A fitted model's guesses for possibly hypothetical materials (not calculations).

With ML-r2SCAN, we obtain for Nb2 Ni1 S5 in C2/m, No. 12 a modulus of rigidity (G) of 26.4 GPa. With an ML model of a dielectric-dependent hybrid + SOC, we obtain for a β-Ga1.25Al0.75O3/β-Ga0.75Al1.25O3 heterostructure (substrate: β-Ga2O3(−201)) (remark: this method failed a lab check) a ΔE_c (β-Al1.25Ga0.75O3 relative to β-Al0.75Ga1.25O3) of 0.45 eV.